Surrogate-model predictions

According to ML-predicted DFT-HSE06, interstitial B diffusion in tetragonal ZrO₂ (singly positive) has a migration barrier of 1.19 eV. At the ML-predicted DFT-HSE06 level, Mg on Ga's site next to Se on O's site in β-Ga2O3 (C2/m) shows a pairing energy (Mg_Ga⁺ + Se_O⁴⁺ -> (Mg_Ga–Se_O)⁵⁺, positive means attraction) of 3.25 eV. At the ML-predicted DFT-HSE06 level, the Te–vacancy pair moving on the O sublattice in zircon-type HfSiO₄ (doubly positive) shows a migration barrier of 3.61 eV. At the ML-estimated DFT-HSE06 level, a substitutional Ba impurity at the Si site paired with a substitutional In impurity at the Si site in beta-Si₃N₄ (P6₃/m) (remark: shallow levels aren't counted) shows a double acceptor level (-/2-) above Ev of 2.38 eV. According to estimated DFT-HSE06, a substitutional F impurity at the O site paired with a substitutional In impurity at the Zr site in ordered Hf₀.₅Zr₀.₅O₂ (Pc) (chemically ordered alloy) has a pairing energy (Fermi level at the host's own trapped hole's level, positive means attraction) of 0.08 eV. According to ML-predicted DFT-HSE06, Re on W's site next to interstitial O in 2H-WS2 (P63/mmc) has a pairing energy (neutral defects, positive means attraction) of 0.24 eV. At the ML-estimated DFT-HSE06 level, a substitutional Cl impurity at the O site paired with a Na interstitial defect in wurtzite BeO (P6₃mc) (remark: shallow levels aren't counted) shows a transition level (0/2-) above Ev of 8.91 eV. At the ML-estimated DFT-HSE06 level, a substitutional Y impurity at the Zn site paired with a vanadium interstitial defect in ZnO (remark: shallow levels aren't counted) shows a donor level (+/0) above Ev of 2.52 eV. At the surrogate DFT-r2SCAN level, interstitial Ti diffusion in GaSb (net charge 0) shows a migration barrier of 1.14 eV. According to estimated DFT-HSE06, a substitutional Ge impurity at the Zr site paired with a substitutional K impurity at the Zr site in zircon (ZrSiO₄) has a pairing energy (Ge_Zr⁰ + K_Zr³⁻ -> (Ge_Zr–K_Zr)³⁻, positive means attraction) of 0.61 eV. At the estimated DFT-HSE06 level, a substitutional C impurity at the Al site paired with a substitutional Sn impurity at the Al site in corundum (Al₂O₃) (remark: shallow levels aren't counted) shows a transition level (3-/4-) above Ev of 6.58 eV. According to ML-predicted DFT-HSE06, a Si vacancy paired with a Na interstitial defect in sinoite (Si₂N₂O) has a pairing energy (neutral defects, positive means attraction) of 5.57 eV.